{"formula": "AlAs0.25P0.75/In0.75Al0.25As on AlAs0.5625Sb0.4375(001)", "xc": "ML-HSE06 + SOC", "remark": "this method failed a lab check", "valence-band edge of AlAs0.25P0.75 above that of In0.75Al0.25As [eV]": -0.5}